Estimates for ideal, clean interfaces

interface between Sr(111) and Ta2O5(100) | ML-predicted r2SCAN+rVV10 (remark: this method failed a lab check: a work of adhesion's change between two substrates) | W_sep: 1.3 J/m²
P41212 Ti5Si4(100) on Pm-3m LaSn3(111) | ML-predicted r2SCAN+rVV10 | W_sep: 2.2 J/m²
hexagonal GaN(10-10) on top of Mg3P2O8(011) | ML-predicted r2SCAN+rVV10 | W_sep: 0.9 J/m²
HgPo(100) on top of InOF(011) | ML-predicted r2SCAN+rVV10 (remark: this method failed a lab check: work of separation) | W_sep: 0.5 J/m²
ScRh3(111) on top of Sm(0001) | ML-predicted r2SCAN+rVV10 | W_sep: 3.6 J/m²
NbP(101) on top of KHoS2(0001) | ML-predicted r2SCAN+rVV10 (remark: this method failed a lab check: work of separation) | W_sep: 0.4 J/m²
MoP(10-10) on top of TiAlN2(001) [rock salt (100)] | ML-predicted r2SCAN+rVV10 | W_sep: 2.4 J/m²
Ta2B(211) on top of Cr(110) | ML-predicted r2SCAN+rVV10 | W_sep: 4.7 J/m²
interface between Li(110) and TaN-terminated ε-TaN-structured TaN(11−21) | ML-predicted r2SCAN+rVV10 (remark: this method has passed no lab check, and failed one on pairs that react) | W_sep: 2.2 J/m²
TiSi2(010) [Cmcm] on top of InSe(0001) [P6_3/mmc] | ML-predicted r2SCAN+rVV10 (remark: this method failed a lab check: work of separation) | W_sep: 1.1 J/m²
fcc Co(100) on top of Cu2HgGeS4(001) | ML-predicted r2SCAN+rVV10 (remark: this method failed a lab check: work of separation) | W_sep: 2.3 J/m²
Pm-3m NbO(100) on Ima2 Ba2In2O5(100) | ML-predicted r2SCAN+rVV10 (remark: this method failed a lab check: work of separation) | W_sep: 3 J/m²